ML-r²SCAN predicts that Y7Mn9Ir2Pd2Rh36 (P4/mmm) has an energy change from FM to the most stable non-FM ordering of -36 meV per magnetic atom. ML-HSE06 predicts that BeCoAlS4 (P21/c) has an energy change from FM to the most stable non-FM ordering of -7 meV per magnetic atom.